Predictions of a model fitted to DFT (not simulated directly)

We ran ML-r²SCAN on BaHfMg2Zr2Ta (R-3m) and found that its Drude plasma frequency is 2.76 eV.
We ran ML-r²SCAN+rVV10 on Ba6Bi2AsS (P21/c) and found that its Drude plasma frequency is 0.96 eV.
We ran ML-r²SCAN on ZrMo2N2 (P-6m2) and found that its r2SCAN plasma frequency is 4.88 eV.
We ran ML-r²SCAN on Zr21Al10Zn16Ga2Pd21 (P1) and found that its Drude plasma frequency is 1.85 eV.
We ran ML-r²SCAN+rVV10 on Na2Sr6Ir (Fm-3m) and found that its Drude plasma frequency is 2.71 eV.
We ran ML-r²SCAN on Sc7CuPdRh3 (Cmm2) and found that its Drude plasma frequency is 3.21 eV.
When YAl2Ge2 (P-3m1) is calculated with ML-r²SCAN, the Drude plasma frequency is 4.81 eV.
When CaFeLi2 (P4/mmm) is calculated with ML-r²SCAN, the Drude plasma frequency is 3.92 eV.
When SrLa2Al2 (P4/mbm) is calculated with ML-r²SCAN, the Drude plasma frequency is 2.32 eV.
We ran ML-r²SCAN on Ba2PdAu3Ge4 (P-4m2) and found that its Drude plasma frequency is 4.47 eV.
We ran ML-r²SCAN on La2Pd4InN3 (P-4m2) and found that its Drude plasma frequency is 3.34 eV.
We ran ML-r²SCAN on BaCuAsF (P4/nmm) and found that its Drude plasma frequency is 3.37 eV.
When MgZnPd (R-3) is calculated with ML-r²SCAN, the Drude plasma frequency is 5.47 eV.
We ran ML-r²SCAN on Au7As (Fm-3m) and found that its Drude plasma frequency is 5.42 eV.
We ran ML-r²SCAN on Al2TiIn4 (I-42m) and found that its Drude plasma frequency is 3.56 eV.
When CaSnPd2In4 (F-43m) is calculated with ML-r²SCAN, the Drude plasma frequency is 5.09 eV.